Cu3PSe3S (Pmn21), S vacancy, in the growth that favours it most
functional: ML-r²SCAN with HSE06 band edges
remark: further charges may be stable
formation energy at the VBM for charge state +1: 1.68 eV

Cu2ZnGeTe2O2 (C2)
functional: ML-r²SCAN
F_vib including zero-point energy at 200 K: 13.2 meV per atom

Fe₂Ti₃EuC₅ (C2/m)
functional: ML-r²SCAN
width of the magnon spectrum: 42 meV

AuZn₂Pt (P4/mmm)
functional: ML-r²SCAN
reflectivity for light of wavelength 550 nm: 60.1 %